Machine-learning estimates, not calculations

Within ML-predicted HSE06, Al_i migration in elemental silicon (charge state -1) is found to have a migration barrier of 1.08 eV.